Surrogate-model predictions for possibly hypothetical materials

crystal  symmetry  method  remark  result
SrPdPt2Mg2  P-3m1, trigonal  ML-r2SCAN meta-GGA  -  B/G 2.42
amorphous C42B22N22Si14 at 2.680 g/cm³  -  ML-r2SCAN+rVV10  a learned potential made the glass  mean bond length 1.606 Å
AgNpO2(SeO3)  P21/c  ML-r2SCAN meta-GGA  -  C44 22.9 GPa
Li3Zn6Co4Ge6O24  Cmm2, orthorhombic  ML-HSE06 hybrid DFT  -  R (below E_g) 0.097
Cs3SbSe4  Pnma, orthorhombic  ML-DD-r2SCANH with spin-orbit coupling  -  E_g^dir − E_g (DD-r2SCANH) 0.006 eV
K3PO2(SO4)2  P2_1, monoclinic  ML-r2SCAN meta-GGA  -  integrated IR intensity (strongest peak) 1009 km/mol
Mn3Nb8V3Mo6  C2/m, monoclinic  ML-r2SCAN meta-GGA  -  Poisson's ratio σ 0.336
MgAu(110) (Pm-3m)/CsPbCl3(100) (Pm-3m) stack  -  ML-r2SCAN+rVV10  -  shortest distance across the interface 2.51 Å